Machine-learning estimates for known or invented materials (not first-principles results)

We ran ML-r2SCAN meta-GGA on Pd2Ga/4H-SiC(000-1) and found that its specific interface energy γ_i is 1.49 J m⁻². We ran ML-r2SCAN meta-GGA on YSb/InGaAs2(001) and found that its specific interface energy γ_i is 0.02 J m⁻². We ran ML-r2SCAN meta-GGA on TiAl3/6H-SiC(0001) and found that its specific interface energy γ_i is 1.64 J m⁻². We ran ML-r2SCAN meta-GGA on ZrB12/Si(100), with segregated W and found that its specific interface energy γ_i is 1.17 J m⁻². We ran ML-r2SCAN meta-GGA on La2Ni3/AlN(0001) and found that its specific interface energy γ_i is 1.35 J m⁻². When WSi2/ZnTe(110) is calculated with ML-r2SCAN meta-GGA, the specific interface energy γ_i is 2.12 J m⁻². When Ti5Ge3/GaP(110) is calculated with ML-r2SCAN meta-GGA, the specific interface energy γ_i is 0.25 J m⁻². We ran ML-r2SCAN meta-GGA on YZn/Ge(110) and found that its specific interface energy γ_i is -1.15 J m⁻². We ran ML-r2SCAN meta-GGA on Ti5Te4 on diamond(111) and found that its specific interface energy γ_i is 3.06 J m⁻². We ran ML-r2SCAN meta-GGA on Re on ZnO(0001) and found that its specific interface energy γ_i is 1.24 J m⁻². We ran ML-r2SCAN meta-GGA on Pd3Sn/AlSb(001) and found that its specific interface energy γ_i is 0.01 J m⁻². We ran ML-r2SCAN meta-GGA on Ga on 4H-SiC(0001) and found that its specific interface energy γ_i is 1.47 J m⁻². When WB/InAlAs2(110) is calculated with ML-r2SCAN meta-GGA, the specific interface energy γ_i is 1.90 J m⁻². When TiPdGe/InP(100) is calculated with ML-r2SCAN meta-GGA, the specific interface energy γ_i is 0.46 J m⁻². We ran ML-r2SCAN meta-GGA on Nb3Ga/AlAs(110) and found that its specific interface energy γ_i is 0.80 J m⁻². When Hf2Au/H-terminated diamond(100) is calculated with ML-r2SCAN meta-GGA, the specific interface energy γ_i is 1.78 J m⁻².